Approximate values from a learned model for materials that may not exist (not simulated directly):

We ran ML-r2SCAN+rVV10 on amorphous Si63W30Ni7 oxide (remark: a learned potential made the glass) and found that its density is 3.56 g/cm3.